Predictions of a model fitted to DFT (not first-principles results).

Compound; Space group; Case; Theory; Result
ordered BaSi0.4Ge0.6Ag2Te4(0001); R3m, #160; -; ML-RPBE; adsorption energy of atomic hydrogen at the GGA-RPBE level 0.25 eV
intermetallic Zr4Mn3Mo2Ru3(010); Pmm2, #25; -; ML-RPBE; adsorption energy of atomic nitrogen at the GGA-RPBE level -1.95 eV
intermetallic HfCoNiPt(111); Pmmm, #47; -; ML-r2SCAN; H adsorption energy (r2SCAN) -0.91 eV
Ni3IrSe8; P-3m1; (10-12) surface; an ML model of the study of adsorption in HSE06+D4 (starting from r2SCAN's structures); adsorption energy ΔE_O calculated with HSE06+D4 1.66 eV
Ni2HfGa; Fm-3m; (331) surface; ML-RPBE; adsorption energy of atomic hydrogen at the GGA-RPBE level -0.62 eV
erbium zinc silicide Er3Zn6Si2; R-3m, #166; (11-23) face; ML-r2SCAN; O adsorption energy (r2SCAN) -2.46 eV
yttrium boride Y2B; P-6m2, #187; (0001) face; an ML model of the study of adsorption in HSE06+D4 (starting from r2SCAN's structures); adsorption energy ΔE_O calculated with HSE06+D4 -3.67 eV
intermetallic MnIr4Ga3(301); I4/mmm, #139; -; an ML model of the study of adsorption in HSE06 (starting from r2SCAN+U's structures); E_ads of NH3 (HSE06) -1.08 eV
palladium selenide Pd6Se; P-31c, #163; (0001) face; an ML model of the study of adsorption in HSE06+D4 (starting from r2SCAN's structures); adsorption energy ΔE_H calculated with HSE06+D4 -0.96 eV
strontium bismuth oxide Sr3BiO6; R-3, #148; (14-50) face; ML-r2SCAN; adsorption energy of CO calculated with the r²SCAN functional -1.50 eV
intermetallic Ag3ZnSn(010); P2_1/m, #11; -; an ML model of the study of adsorption in HSE06 (starting from r2SCAN's structures); H adsorption energy (HSE06) 0.22 eV
intermetallic TaNi6Al(10-10); P6_3/mmc, #194; -; ML-BEEF-vdW, on RPBE's structures; energy of adsorption Ead of oxygen at the BEEF-vdW level -0.95 eV
Ag3SbSe4(102); I-42m, #121; -; ML-RPBE; adsorption energy of atomic hydrogen at the GGA-RPBE level 0.07 eV
intermetallic La11Pt4In9(001); Cmmm, #65; -; ML-RPBE; RPBE-calculated adsorption energy E_ads for COOH -1.79 eV
Mg4AsBi(110); P4/nbm, #125; -; an ML model of the study of adsorption in HSE06 (starting from r2SCAN's structures); Cl adsorption energy (HSE06) -2.07 eV
tantalum scandium carbide TaScC2; P4/mmm, #123; (110) face; ML-r2SCAN; adsorption energy of CO calculated with the r²SCAN functional -1.50 eV
ReSi2; C2/m; (20-1) surface; ML-RPBE; RPBE-calculated adsorption energy E_ads for CO -1.28 eV
intermetallic BaCu8Ag2Pt6(010); Pm, #6; -; an ML model of the study of adsorption in HSE06+D4 (starting from r2SCAN's structures); adsorption energy ΔE_O calculated with HSE06+D4 0.56 eV
intermetallic SrRhHf3(131); Cmmm, #65; -; ML-RPBE; RPBE-calculated adsorption energy E_ads for OH -2.29 eV
CaY2CSb(111); P4/mmm, #123; -; an ML model of the study of adsorption in HSE06 (starting from r2SCAN's structures); H adsorption energy (HSE06) -1.20 eV
scandium titanium nitride Sc4Ti3N4; P-3m1, #164; (01-12) face; ML-RPBE; adsorption energy of atomic hydrogen at the GGA-RPBE level -1.02 eV
intermetallic WNi5Pt6(010); Immm, #71; -; ML-RPBE; adsorption energy of atomic oxygen at the GGA-RPBE level 0.62 eV
intermetallic LaY2Cu9(0001); R-3m, #166; -; ML-r2SCAN; adsorption energy of H2O calculated with the r²SCAN functional -0.85 eV
TmMg2Be2Co6Cu(10-14); R-3m, #166; -; ML-RPBE; adsorption energy of atomic nitrogen at the GGA-RPBE level -1.22 eV
niobium titanium nitride Nb2TiN3; I4/mmm, #139; (301) face; ML-RPBE; RPBE-calculated adsorption energy E_ads for OH -1.10 eV
intermetallic YbThSn4(116); I-4m2, #119; -; ML-RPBE; adsorption energy of atomic carbon at the GGA-RPBE level 2.87 eV
intermetallic OsRh2Co2Pt(102); P4mm, #99; -; ML-RPBE; adsorption energy of atomic hydrogen at the GGA-RPBE level -0.50 eV
actinium palladium silicide AcPdSi3; I4mm, #107; (112) face; ML-RPBE; RPBE-calculated adsorption energy E_ads for OH -1.11 eV
strontium hafnium oxide Sr2Hf7O16; R-3, #148; (3-1-21) face; ML-RPBE; adsorption energy of atomic nitrogen at the GGA-RPBE level 2.20 eV
LaZnGa4; Cmcm; (130) surface; ML-RPBE; adsorption energy of atomic hydrogen at the GGA-RPBE level -0.02 eV
BaPd3Tl2; P6mm; (11-22) surface; ML-r2SCAN; H adsorption energy (r2SCAN) -0.55 eV
molybdenum copper arsenide MoCuAs2; P6_3/mmc, #194; (0001) face; ML-RPBE; adsorption energy of atomic carbon at the GGA-RPBE level 3.42 eV